Estimates, from a fitted model

For each compound: ML-estimated formation enthalpy [eV/atom]; ML-estimated Debye temperature Θ_D [K]; ML-estimated highest zone-centre phonon frequency [cm-1]; ML-estimated coefficient of thermal conductivity [W/(cm K)]; ML-estimated volume per atom [Å³]
Ta<sub>0.7</sub>W<sub>0.3</sub> | -0.06 285 194 0.47 17.36
MgHCl (P4/nmm, #129) | -1.24 374 1215 0.046 16.29
IrNiGa (Pmma, #51) | -0.36 286 275 0.11 12.89
CeSn2O6 | -2.53 454 701 0.08 12.89
KAg<sub>9</sub>Te<sub>5</sub> | -0.23 138 175 0.0021 24.9
H<sub>2</sub>TeO<sub>3</sub> | -1.02 274 2171 0.017 11.44
Ni1.02C0.2O1.8 | -1.20 505 1201 0.045 9.42
La<sub>2</sub>Ir<sub>2</sub>O<sub>7</sub> | -2.30 391 647 0.032 12.71